Neural-network predictions for real and hypothetical materials (not first-principles results)

formula & symmetry & system & theory & formation energy E$_{f}$ [eV] \\
\hline
Al$_{2}$SiO$_{5}$ & C2/c, monoclinic & $\mathrm{V_{Al}}^{0}$ defect, Al-rich limit & ML-r2SCAN meta-GGA & 13.3 \\
Mg$_{5}$Fe$_{4}$Ag$_{6}$Sn$_{5}$Se$_{20}$ & Pm, monoclinic & $\mathrm{V_{Se}}^{0}$ defect, Se-rich limit & ML-r2SCAN meta-GGA & 1.9 \\
RbCr$_{3}$O$_{5}$ & C2/m, monoclinic & $\mathrm{V_{Cr}}^{0}$ defect, Cr-rich limit & ML-r2SCAN meta-GGA & 5.7 \\
trigonal AgBe2FeO4 & P-3m1 & neutral oxygen vacancy, under oxygen-rich conditions & ML-HSE06 hybrid DFT & 4.0 \\
KVO$_{2}$(OH)$_{2}$ & Fdd2, orthorhombic & $\mathrm{v_{O}}^{0}$ defect, O-rich limit & ML-r2SCAN meta-GGA & 3.1 \\
Ba$_{2}$CaSbO$_{6}$ & Fm$\bar{3}$m, cubic & $\mathrm{V_{O}}^{0}$ defect, O-rich limit & ML-r2SCAN meta-GGA & -0.1 \\
LiZn$_{2}$GaO$_{4}$ & Pmn2$_{1}$, orthorhombic & $\mathrm{V_{O}}^{0}$ defect, O-rich limit & ML-r2SCAN meta-GGA & 4.5 \\
orthorhombic Ce2AmZr15N15 & Immm & neutral cerium vacancy, under cerium-rich conditions & ML-r2SCAN meta-GGA & 2.3 \\
BiScTe$_{3}$ & R3m, rhombohedral & $\mathrm{V_{Te}}^{0}$ defect, Te-rich limit & ML-r²SCAN+rVV10 & 1.9 \\
Cu3Sc2AlO6 & R-3c & neutral O vacancy, O-rich & ML-r2SCAN meta-GGA & 5.5 \\
Ti$_{3}$MnO$_{8}$ & P2, monoclinic & $\mathrm{V_{O}}^{0}$ defect, O-rich limit & ML-r2SCAN meta-GGA & 2.6 \\
GeS & P4$_{2}$/mmc, tetragonal & $\mathrm{V_{Ge}}^{0}$ defect, Ge-rich limit & ML-r2SCAN meta-GGA & 0.2 \\
B3 ZnO & - & $\mathrm{V_{O}}^{0}$ defect, O-rich limit & ML-r²SCAN+rVV10 & 4.2 \\
CuH$_{21}$C$_{22}$N$_{3}$O$_{7}$ & P2$_{1}$3, cubic & $\mathrm{V_{C}}^{0}$ defect, C-rich limit & ML-r2SCAN meta-GGA & 0.1 \\
Ti$_{3}$GeO$_{6}$ & R$\bar{3}$, rhombohedral & $\mathrm{V_{O}}^{0}$ defect, O-rich limit & ML-r2SCAN meta-GGA & 5.2 \\
La$_{2}$AlWN$_{5}$ & C2/m, monoclinic & $\mathrm{V_{N}}^{0}$ defect, N-rich limit & ML-r2SCAN meta-GGA & 2.9 \\
LuScO$_{4}$ & C2/c, monoclinic & $\mathrm{V_{O}}^{0}$ defect, O-rich limit & ML-r2SCAN meta-GGA & 1.3 \\
Mn2Pd4CrSb & P-3m1 & neutral Cr vacancy, Cr-rich & ML-r2SCAN meta-GGA & 0.9 \\
ScPO$_{3}$ & Pnma, orthorhombic & $\mathrm{V_{O}}^{0}$ defect, O-rich limit & ML-r2SCAN meta-GGA & 5.0 \\
KMg$_{2}$Cl$_{5}$ & Cmcm, orthorhombic & $\mathrm{V_{Cl}}^{0}$ defect, Cl-rich limit & ML-r2SCAN meta-GGA & 4.4 \\
ScAgBi2As2S2 & C2/c & neutral Sc vacancy, Sc-rich & ML-r²SCAN+rVV10 & 5.8 \\
LaRhBi2 & I4/mmm & neutral La vacancy, La-rich & ML-r²SCAN+rVV10 & 4.0 \\
Ca$_{5}$PdO$_{6}$ & C2/m, monoclinic & $\mathrm{V_{Pd}}^{0}$ defect, Pd-rich limit & ML-r2SCAN meta-GGA & 2.2 \\
Ba$_{3}$In$_{2}$Ge$_{2}$ & Immm, orthorhombic & $\mathrm{V_{Ge}}^{0}$ defect, Ge-rich limit & ML-r2SCAN meta-GGA & 1.9 \\